Estimates for ideal, clean interfaces

* bcc Ra(110) on top of orthorhombic VB(010): estimated r2SCAN+rVV10 work of separation 1.89 J/m^2
* cubic SrTiO₃(100) on top of rhombohedral NiCl₂(0001): estimated r2SCAN+rVV10 work of separation 0.43 J/m^2
* cubic BAs(110) on top of spinel ZnRh₂O₄(110): estimated r2SCAN+rVV10 work of separation 2.51 J/m^2
* β-Ta₂N(0001) on top of cubic Cu₃Au(100): estimated r2SCAN+rVV10 work of separation 4.69 J/m^2
* tetragonal FeNi(001) on top of hexagonal AuSn(101̄0): estimated r2SCAN+rVV10 work of separation 2.59 J/m^2
* Fm-3m SrCl2(111) on Cmcm Sr3Sn2O7(100): estimated r2SCAN+rVV10 work of separation 0.42 J/m^2
* P63/mmc Be(0001) on I-42d SiO2(101): estimated r2SCAN+rVV10 (remark: this method failed a lab check: work of separation) work of separation 2.05 J/m^2
* cubic V₃Ge(100) on top of cubic TaC(100): estimated r2SCAN+rVV10 work of separation 2.86 J/m^2
* Pm-3m ZrRu(110) on I41md TaAs(101): estimated r2SCAN+rVV10 work of separation 3.41 J/m^2
* cubic MgAu(110) on top of perovskite Ti₃AlC(110): estimated r2SCAN+rVV10 work of separation 2.93 J/m^2
* fcc Al(100) on top of orthorhombic CaBr₂(100): estimated r2SCAN+rVV10 (remark: this method failed a lab check: work of separation) work of separation 0.18 J/m^2
* P6/mmm NbB2(10-11) on R-3c LaCuO3(11-20): estimated r2SCAN+rVV10 work of separation 3.1 J/m^2